Properties predicted by machine learning for real and hypothetical materials (not simulated directly).

Calculations on V2Fe2O7 in C2/c, #15 with ML-r2SCAN+U yield a vibrational Helmholtz energy A_vib at 1000 K of -224 meV per atom.
With ML-r2SCAN, we obtain for IrLa in I41md, #109 a negative of the ratio of the real to the imaginary part of the permittivity at 633 nm of 0.04.
Calculations on Ni6Li2CsO12 in P321, #150 with ML-r2SCAN yield a specific heat capacity at constant volume cV (T = 298 K) of 0.536 kJ/(kg K).
Calculations on Mn3Sb in I4/mmm, #139 with ML-r2SCAN+rVV10 yield a solar absorptance of an opaque sample of 46.8 %.
Calculations on V3LaO6 in Pm, #6 with ML-HSE06 yield an index of refraction of 2.33.
Calculations on In3CsTe4 in P4/mcc, #124 with ML-r2SCAN+rVV10 yield an estimated smallest valence-to-conduction band separation at the same k-point of 1.29 eV.
With ML-r2SCAN+rVV10, we obtain for GaAl3Te6 in P21 an estimated smallest same-k valence-to-conduction gap with SOC of 1.40 eV.
Calculations on Ca3SeO6(01-12) in R-3, #148 with ML-r2SCAN yield a directionally averaged tensile surface stress of 0.48 N/m.